Zn2P3Br in C2/c by ML-r²SCAN + SOC → conduction spin splitting coefficient α 0.000 eV Å